Properties predicted by machine learning for real and hypothetical materials (not calculations).

HfSiS–monolayer MoTe$_{2}$ interface
functional: ML-r2SCAN+rVV10
unrelaxed W$_{sep}$: 0.32 J/m^2

monolayer phosphorene on Sb(01-12)
functional: ML-r2SCAN+rVV10
unrelaxed W$_{sep}$: 0.40 J/m^2